Zn5SeS4 (I-4m2), zinc-site manganese, under the most favorable growth conditions for the defect
functional: ML-r2SCAN with HSE06 band edges
remark: further charges may be stable
formation energy with Fermi level in mid gap: -0.04 eV